tetragonal MgBeS₂ (I4̄2d, no. 122), erbium atom occupying a magnesium lattice site by ML-r2SCAN with HSE06 band edges (remark: further charges may be stable; 4f levels left out) -> transition level above valence band (+1/0) 3.7 eV
orthorhombic MgAl₂GeP₄ (Pmn2₁, no. 31), aluminum-on-phosphorus antisite by ML-r2SCAN+rVV10 with HSE06 band edges (remark: further charges may be stable) -> transition level above valence band (+1/0) 1.0 eV
hexagonal AlN (P6₃mc, no. 186), phosphorus atom occupying a nitrogen lattice site by ML-HSE (remark: further charges may be stable) -> transition level above valence band (+1/0) 1.0 eV
triclinic Mg₂V₂O₇ (P1̄, no. 2), hydrogen at an interstitial site by ML-HSE (remark: further charges may be stable) -> transition level above valence band (+1/0) 2.5 eV
monoclinic CdSbP (C2, no. 5), vacant antimony site by ML-HSE (remark: further charges may be stable) -> transition level above valence band (+1/0) 0.7 eV
Gd4Zr3O12 (P1), Ge on Zr's site by ML-DD-RSH-CAM (remark: further charges may be stable) -> transition level above valence band (+1/0) 1.8 eV
ZnWSiN4 (C2), interstitial N by ML-HSE (remark: further charges may be stable) -> transition level above valence band (+1/0) 1.4 eV
monoclinic Ta₂O₅ (C2/m, no. 12), molybdenum atom occupying a tantalum lattice site by ML-r2SCAN with HSE06 band edges (remark: further charges may be stable) -> transition level above valence band (+1/0) 2.8 eV
monoclinic Sn₂TiS₆ (C2/m, no. 12), tin self-interstitial by ML-r2SCAN+rVV10 with HSE06 band edges (remark: further charges may be stable) -> transition level above valence band (+1/0) 1.3 eV
monoclinic ScBiO₃, vacant bismuth site by ML-HSE (remark: further charges may be stable) -> transition level above valence band (+1/0) 0.9 eV
tetragonal Sr₄As₂O (I4/mmm, no. 139), carbon atom occupying an arsenic lattice site by ML-HSE (remark: further charges may be stable) -> transition level above valence band (+1/0) 0.5 eV
tetragonal Ba₂HfO₄ (I4/mmm, no. 139), niobium atom occupying a hafnium lattice site by ML-HSE (remark: further charges may be stable) -> transition level above valence band (+1/0) 3.8 eV
Pr2GeO5 (C2/c), Ca on Pr's site by ML-HSE (remark: further charges may be stable; 4f levels left out) -> transition level above valence band (+1/0) 0.5 eV
monoclinic Ga₄SiO₈ (C2/m, no. 12), phosphorus atom occupying a silicon lattice site by ML-DD-RSH-CAM (remark: further charges may be stable) -> transition level above valence band (+1/0) 5.4 eV
tetragonal MgBe₄S₅ (I4̄, no. 82), manganese atom occupying a magnesium lattice site by ML-r2SCAN+rVV10 with HSE06 band edges (remark: further charges may be stable) -> transition level above valence band (+1/0) 0.5 eV
triclinic Na₄TiO₄ (P1̄, no. 2), niobium atom occupying a titanium lattice site by ML-r2SCAN with HSE06 band edges (remark: further charges may be stable) -> transition level above valence band (+1/0) 4.3 eV